These calculated values have been blurred a little, so none is exact

[approximate HSE06] alpha-quartz SiO2, Ga at a Si site: 0/-1 transition level relative to the CBM (downward) = 6.43 eV